These calculated values have been blurred a little, so none is exact

compound, space group, case, functional, remark, result
cubic CdTe, -, complex of a vacancy on the Cd sublattice and an interstitial H atom, approximate HSE06, -, transition level above valence band (+1/-1) 1.04 eV
Si-I, -, complex of a substitutional P impurity and a Si interstitial, approximate HSE06, P_Si–Si_i(+1) has rearranged away from the named sites, binding energy (positive if they attract) (P_Si(+1) + Si_i(0) → P_Si–Si_i(+1)) 1 eV
α-quartz GeO2, -, complex of N replacing O and an interstitial H atom, approximate HSE06, -, binding energy (positive if they attract) (N_O(+1) + H_i(+1) → N_O–H_i(+2)) -0.31 eV
zinc-blende InP, F-43m, complex of Si replacing In and an interstitial H atom, approximate HSE06, -, binding energy (positive if they attract) (Fermi level at the valence band's top) -0.1 eV
HfO2, Pca21, complex of Ti replacing Hf and Zr replacing Hf, approximate HSE06, -, binding energy (positive if they attract) (Ti_Hf(+1) + Zr_Hf(0) → Ti_Hf–Zr_Hf(+1)) -0.03 eV
β-Ga2O3, C2/m, complex of Ca replacing Ga and Li replacing Ga, approximate HSE06, -, binding energy (positive if they attract) (Ca_Ga(-1) + Li_Ga(-1) → Ca_Ga–Li_Ga(-2)) 0.17 eV
4H-SiC, -, complex of As replacing Si and N replacing C, approximate HSE06, -, transition level above valence band (+2/+1) 1.43 eV
alpha-Al2O3, -, complex of Ge replacing Al and Hf replacing Al, approximate HSE06, -, binding energy (positive if they attract) (between neutral defects) 2.62 eV
HfZrO4, Pc, "La on Zr's site next to Si on Hf's site, an ordered alloy", approximate HSE06, the host may rearrange around La_Zr–Si_Hf(+1); the host may rearrange around La_Zr–Si_Hf(+2), transition level above valence band (+2/+1) 0.55 eV
wurtzite AlN, P63mc, complex of Ca replacing Al and Y replacing Al, approximate HSE06, -, binding energy (positive if they attract) (Fermi level at the valence band's top) 0.04 eV
rutile SnO2, -, complex of Ga replacing Sn and a vacancy on the O sublattice, approximate HSE06, -, binding energy (positive if they attract) (Fermi level at mid-gap) 1.55 eV
HfSiO4, I41/amd, Al on Si's site next to B on Si's site, approximate HSE06, Al_Si–B_Si can rearrange into a lower defect, binding energy (positive if they attract) (Al_Si(-1) + B_Si(+1) → Al_Si–B_Si(0)) 0.87 eV
fluorite-type CaF2, Fm-3m, "In_i diffusion, q=+1", approximate r2SCAN, "r2SCAN's barrier changed by -0.34 eV from the smaller supercell to the larger, so it may not be converged in the cell's size", migration barrier (in all three dimensions) 1.52 eV
wurtzite GaN, P63mc, Mn on Ga's site next to Si on Ga's site, approximate HSE06, -, transition level above valence band (+2/+1) 0.15 eV
β-Si3N4, -, complex of C replacing N and an interstitial O atom, approximate HSE06, -, transition level above valence band (+2/+1) 0.33 eV
sinoite (Si2N2O), -, complex of P replacing Si and an interstitial H atom, approximate HSE06, -, binding energy (positive if they attract) (P_Si(-1) + H_i(-1) → P_Si–H_i(-2)) 0.15 eV
m-ZrO2, -, complex of F replacing O and Si replacing Zr, approximate HSE06, -, binding energy (positive if they attract) (between neutral defects) 0.63 eV
α-quartz SiO2, P3221, Al on Si's site next to C on Si's site, approximate HSE06, -, binding energy (positive if they attract) (Fermi level at the valence band's top) 0.76 eV
2H-MoS2, -, complex of Se replacing S and Ta replacing Mo, approximate HSE06, -, binding energy (positive if they attract) (between neutral defects) -0.21 eV
ZB GaAs, -, complex of Se replacing As and Zn replacing Ga, approximate HSE06, -, binding energy (positive if they attract) (between neutral defects) 2 eV
wurtzite ZnO, P63mc, complex of Al replacing Zn and Si replacing Zn, approximate HSE06, -, binding energy (positive if they attract) (Fermi level at mid-gap) -1.26 eV
zinc-blende Si0.5Ge0.5, -, "complex of P replacing Ge and P replacing Si, alloy in an ordered configuration", approximate HSE06, P_Ge–P_Si can rearrange into a lower defect; P_Si(+1) can rearrange into a lower defect, binding energy (positive if they attract) (P_Ge(+1) + P_Si(+1) + 2 e⁻ → P_Ge–P_Si(0)) 0.77 eV
c-In2O3, -, complex of C replacing O and F replacing O, approximate HSE06, -, binding energy (positive if they attract) (C_O(+2) + F_O(+1) → C_O–F_O(+3)) -0.05 eV
orthorhombic YF3, Pnma, "La_i diffusion, q=+3", approximate r2SCAN, "In r2SCAN a form with the displaced host atom further from the guest, or the host further rearranged, lies up to 0.4 eV below the lowest compact form", migration barrier (within the (1 0 0) plane) 1.6 eV